Formula; Space group; Case; Method; Remark; Result
cubic Ca3Cu4Si4; I-43m, No. 217; (100)-oriented surface; ML-r2SCAN meta-GGA; -; adsorption energy of H2O by r2SCAN -0.9 eV
KMg(NH2)3; C2/c; -; ML-r2SCAN meta-GGA; -; energy of formation -0.5 eV per atom
Si0.125Ge0.875/Si0.875Sn0.125 heterostructure, strained to Ge (110); -; -; ML-HSE06+SOC; this method failed a lab check; hole barrier from the first layer into the second 0.3 eV
tetragonal Ag2GaBTe4; I-4, No. 82; -; ML-r²SCAN+rVV10, averaged at 300 K; -; mean hole mass 0.4 mₑ
monoclinic RbSc3Ta2Te2O16; P2/c, No. 13; Rb self-interstitial (Rb_i), in the growth that favours it most; ML-r²SCAN with HSE06 band edges; further charges may be stable; formation energy with Fermi level in mid gap 2.8 eV
monoclinic SmScP2O8; P2/m, No. 10; -; ML-TASK; 4f levels left out; estimated band gap 5.8 eV
trigonal La2O2S(0001)/Nowotny–Juza LiZnN(110) junction; -; -; ML-r²SCAN+rVV10 with HSE06 band edges; -; valence offset (film less substrate) -1.5 eV
La3GaBi2Sb2O13; P-3m1; -; ML-r2SCAN meta-GGA; -; bulk modulus 144 GPa
orthorhombic Lu4O4Se2Te; Amm2, No. 38; -; ML-r2SCAN meta-GGA; -; estimated band gap 0.8 eV
cubic ZnTe(110) with a cubic ScS(100) overlayer; -; -; ML-r²SCAN+rVV10; this method failed a lab check; work of separation 0.5 J/m²
monoclinic ScNp2Te4; C2/m, No. 12; -; ML-DFT (PBEsol); -; resistivity at 300 K 113 μΩ cm
NbNiBi2Te8Mo3; R-3m; -; ML-r²SCAN+rVV10; -; energy of formation -0.2 eV per atom
tetragonal FeHgBi; I4mm, No. 107; -; ML-r2SCAN meta-GGA; -; shear modulus 15 GPa
Ag3PS4; P-43n; Ag migration by the interstitial mechanism, charge: 1, path: the easiest; ML-r²SCAN on a learned potential's paths; -; migration barrier 0.1 eV
orthorhombic Mg3PbO4(OH)2; Fdd2, No. 43; -; ML-r2SCAN meta-GGA; -; hole mass 4 m_e
ML MoSSe (S side down) in contact with Al(100); -; -; ML-r²SCAN+rVV10; -; unrelaxed work of separation 0.5 J/m²
rhombohedral Bi2Te2Se(0001) with a TiSi2(010) [Fddd] overlayer; -; -; ML-r²SCAN+rVV10; this method failed a lab check; work of separation 0.7 J/m²
Zr2Si on InGaP2(110); -; -; ML-r2SCAN meta-GGA; -; interface energy 0.0 J/m²
HfAu2Zn2; Pmmn; (012) surface; ML-r2SCAN meta-GGA; -; surface energy 1.3 J/m²
tetragonal CeRh12; I4/mmm, No. 139; -; ML-r2SCAN meta-GGA; -; resistivity at 300 K 38 μΩ cm
KS2; Pnnm; (101) surface; ML-r2SCAN meta-GGA; -; ionization potential 4.1 eV
Li2WTcO6; P21; -; ML-r2SCAN meta-GGA; -; mean lattice thermal conductivity with one isotope of each element at 300 K by the Boltzmann equation in r2SCAN 7 W/(m K)
Ta0.6Ge0.4O2.3–Ge7Sn interface; -; -; ML-r²SCAN with hybrid band edges; "a learned potential made the glass; this method failed a lab check"; electron barrier 2.2 eV
monoclinic AlTaWO7; C2/m, No. 12; -; ML-HSE06 hybrid DFT; -; estimated band gap 4.0 eV